formula  space group  method  hole effective mass [m_0]
PbGe2I6  P-31m  ML-r2SCAN+rVV10  1.04